Estimates, from a fitted model

> what's the room-temperature ML-estimated band gap of K0.9Cs0.1I?
5.85 eV
> what's the room-temperature ML-estimated volume per atom V₀ of HgHCl?
22.1 Å³
> what's the room-temperature ML-estimated band gap of CdIn2SiAs4?
1.08 eV
> what's the room-temperature ML-estimated hardness of Sm2SO6?
6.3 GPa